Surrogate-model predictions

{"formula": "PrMg2(100)/PtSi(100) junction", "xc": "ML-predicted r2SCAN+rVV10", "work of separation (WoS) [J/m²]": 3.24}
{"formula": "Ti9Se2(010)/OsSi(100) junction", "xc": "ML-predicted r2SCAN+rVV10", "remark": "this method failed a lab check: work of separation", "work of separation (WoS) [J/m²]": 3.63}
{"formula": "NdSb(100)/NbTe4(110) junction", "xc": "ML-predicted r2SCAN+rVV10", "work of separation (WoS) [J/m²]": 0.69}
{"formula": "Hf2S(10-12)/Na(110) junction", "xc": "ML-predicted r2SCAN+rVV10", "work of separation (WoS) [J/m²]": 1.15}
{"formula": "TaMoN(001)/AgCd2GaS4(100) junction", "xc": "ML-predicted r2SCAN+rVV10", "remark": "this method failed a lab check: work of separation", "work of separation (WoS) [J/m²]": 1.16}
{"formula": "P213 CoSi(100) on Fm-3m CsF(100)", "xc": "ML-predicted r2SCAN+rVV10", "remark": "this method failed a lab check: work of separation", "work of separation (WoS) [J/m²]": 0.5}
{"formula": "V3B4(001)/ScF3(110) junction", "xc": "ML-predicted r2SCAN+rVV10", "remark": "this method failed a lab check: work of separation", "work of separation (WoS) [J/m²]": 1.05}
{"formula": "Hf5Te4(110)/Pm(0001) junction", "xc": "ML-predicted r2SCAN+rVV10", "work of separation (WoS) [J/m²]": 1.76}